Surrogate-model predictions

zinc-blende GaP, Ge_{Ga}-N_{P} by ML-predicted HSE06 (remark: shallow levels aren't counted) -> (+/-) CTL below the CBM 0.27 eV
wurtzite AlN (space group No. 186), Na_{Al}-Clᵢ by ML-HSE06 (remark: shallow levels aren't counted) -> (2+/+) CTL below the CBM 5.53 eV
monoclinic ordered Hf₀.₅Zr₀.₅O₂ (space group No. 7), As_{Zr}-Vac_{Zr}, alloy with ordered site occupancy by ML-HSE06 (remark: shallow levels aren't counted) -> (5-/7-) CTL below the CBM 0.32 eV
monoclinic HfO₂, Vac_{O}-Feᵢ by surrogate HSE06 (remark: shallow levels aren't counted) -> (6+/5+) CTL below the CBM 5.39 eV
tetragonal TiSrO₃, Cd_{Sr}-N_{O} by surrogate HSE06 (remark: shallow levels aren't counted) -> (2+/-) CTL below the CBM 1.71 eV
β-Ga2O3 (space group C2/m), Cl on O's site next to Sb on Ga's site by ML-predicted HSE06 (remark: shallow levels aren't counted) -> (3+/+) CTL below the CBM 1.36 eV
beta-Si3N4 (space group P63/m), C on Si's site next to interstitial Na by estimated HSE06 (remark: shallow levels aren't counted) -> (0/-) CTL below the CBM 2.51 eV
monoclinic ZnGaInO₄ (space group No. 10), Se_{O}-Vac_{In}, alloy with ordered site occupancy by ML-HSE06 (remark: shallow levels aren't counted) -> (3+/+) CTL below the CBM 1.92 eV